Task: estimate the ML-r²SCAN+rVV10 result for ZrW2O8 in C2/m (temperature: 300).
Answer: isotope-pure κph at T = 300 K, averaged over directions (BTE, r2SCAN) 3.16 W/(m·K)

Q: What does ML-r2SCAN meta-GGA give for In2AlAs3 in I-4m2 (at 300 kelvin)?
A: The isotopically pure κph is 18.0 W/(m·K).

Task: estimate the ML-r2SCAN meta-GGA result for MgAlGeN3 in P21.
Answer: isotope-pure κph at T = 300 K, averaged over directions (BTE, r2SCAN) 79 W/(m·K)

Task: estimate the ML-r2SCAN meta-GGA result for Rb2SiP2 in Ibam.
Answer: isotope-pure κph at T = 300 K, averaged over directions (BTE, r2SCAN) 1.97 W/(m·K)

Task: estimate the ML-r²SCAN+rVV10 result for ZnIn2Se2Te2 in P1 (at 300 kelvin).
Answer: isotopically pure κph 4.5 W/(m·K)

Task: estimate the ML-r2SCAN meta-GGA result for Cu9Be5TlSi5S20 in I-4 (temperature: 300).
Answer: isotope-pure κph at T = 300 K, averaged over directions (BTE, r2SCAN) 2.22 W/(m·K)

Task: estimate the ML-r2SCAN meta-GGA result for ordered ZnTe0.2Se0.8 in I-4.
Answer: isotope-pure κph at T = 300 K, averaged over directions (BTE, r2SCAN) 13.4 W/(m·K)

Task: estimate the ML-r²SCAN+rVV10 result for Zn2P2S7 in C2.
Answer: isotope-pure κph at T = 300 K, averaged over directions (BTE, r2SCAN) 5.0 W/(m·K)

Q: What does ML-r2SCAN meta-GGA give for Sr3SnTe4 in P4/mmm?
A: The isotope-pure κph at T = 300 K, averaged over directions (BTE, r2SCAN) is 2.36 W/(m·K).

Task: estimate the ML-r²SCAN+U result for Hf6Sn3Pb3S8O16 in P4/mnc (at 300 kelvin).
Answer: isotopically pure κph 2.19 W/(m·K)

Q: What does ML-r2SCAN meta-GGA give for Mg4CrGeO8 in P21?
A: The isotope-pure κph at T = 300 K, averaged over directions (BTE, r2SCAN) is 11.1 W/(m·K).

Task: estimate the ML-r2SCAN meta-GGA result for HfTa2Al2SiO12 in P-1 (at 300 kelvin).
Answer: isotopically pure κph 8.5 W/(m·K)

Q: What does ML-r²SCAN+rVV10 give for ordered Ga0.5Al0.5Sb in P-4m2 (at 300 kelvin)?
A: The isotopically pure κph is 44 W/(m·K).

Task: estimate the ML-r²SCAN+rVV10 result for Cs2CdGeTe4 in Fddd.
Answer: isotope-pure κph at T = 300 K, averaged over directions (BTE, r2SCAN) 0.32 W/(m·K)

Task: estimate the ML-r2SCAN meta-GGA result for Pb3TiO5 in P21/m (at 300 kelvin).
Answer: isotopically pure κph 1.43 W/(m·K)

Task: estimate the ML-r2SCAN meta-GGA result for KYSiGe3Bi6S19 in P21/c.
Answer: isotope-pure κph at T = 300 K, averaged over directions (BTE, r2SCAN) 0.49 W/(m·K)

Task: estimate the ML-r2SCAN meta-GGA result for NaS2 in I-42d (at 300 kelvin).
Answer: isotopically pure κph 0.59 W/(m·K)

Q: What does ML-r²SCAN+rVV10 give for Bi2SSe2 in R-3m (at 300 kelvin)?
A: The isotopically pure κph is 2.17 W/(m·K).

Task: estimate the ML-r²SCAN+rVV10 result for CdBeTe2 in I-42d (at 300 kelvin).
Answer: isotopically pure κph 6.8 W/(m·K)

Q: What does ML-r2SCAN meta-GGA give for Sr2NiUO6 in P21/c?
A: The isotope-pure κph at T = 300 K, averaged over directions (BTE, r2SCAN) is 3.4 W/(m·K).

Task: estimate the ML-r²SCAN+rVV10 result for Rb6SiSn2Te12 in I4/mcm (temperature: 300).
Answer: isotope-pure κph at T = 300 K, averaged over directions (BTE, r2SCAN) 0.36 W/(m·K)

Q: What does ML-r2SCAN meta-GGA give for RbPb2IO6 in P21/c (temperature: 300)?
A: The isotope-pure κph at T = 300 K, averaged over directions (BTE, r2SCAN) is 0.75 W/(m·K).

Q: What does ML-r2SCAN meta-GGA give for SrLi16Ca3Sb8 in R-3m?
A: The isotope-pure κph at T = 300 K, averaged over directions (BTE, r2SCAN) is 2.13 W/(m·K).

Task: estimate the ML-r2SCAN meta-GGA result for Ga2SbAsSe2 in P3m1.
Answer: isotope-pure κph at T = 300 K, averaged over directions (BTE, r2SCAN) 10.4 W/(m·K)